## Zn5Al3 intermetallic in Pbam
ML-DFT-r2SCAN results
minimum plasma energy ħω_p: 9.19 eV

## barium hafnium selenide (BaHfSe3) in Pnma, Co interstitial
ML-r²SCAN, against HSE06's band edges results
ionisation energy of the defect's deepest level with respect to the closer band edge: 0.332 eV

## Sc6Ga3Cu9Ir4Pd8 in Cmmm
ML-DFT-r2SCAN results
stiffness matrix element C66: 70.2 GPa

## magnesium manganese platinum silicide (Mg2MnPt4Si3) in P-4m2
ML-DFT-r2SCAN results
Debye temp.: 262 K

## CaMgAg2Ga2 intermetallic in Cm
ML-DFT-r2SCAN results
ρλ along the most favorable axis: 11.8 ×10⁻¹⁶ Ω m²

## Y8P3Te4S in R-3m
ML-r²SCAN+rVV10 results
reflectivity at the dip: 23.6 %

## silver magnesium aluminum selenide (AgMgAlSe3) in Cc
ML-rev-vdW-DF2 results
magnetic moment per atom: 0.000 μ_B/atom

## C6H18N2O6P2 in P2
ML-r²SCAN+SOC results
conduction-electron spin splitting: 0.0 meV

## Mg3PtZn in C2/m
ML-DFT-r2SCAN results
ε″ (interband, 2 eV): 16.3

## BaMnAlMo3O12 in R3
ML-r²SCAN+U results
VB1–VB2 splitting in the spin channel of the VBM: 0.103 eV

## ScNb4Zn8Ga3O24 in P1
ML-DFT-r2SCAN results
thin-film piezo coefficient e31f (max.): 1.21 C m⁻²

## K2Mn3Tl3AsS7 in P2
ML-DFT-HSE06 results
reflectivity below the band gap: 0.175